Machine-learning estimates, not calculations

[ML-predicted HSE06] alpha-Al2O3 [R-3c], Li_Al-Li_Al complex: pair binding energy (Li_Al(-1) + Li_Al(0) → Li_Al–Li_Al(-1)) = 1.09 eV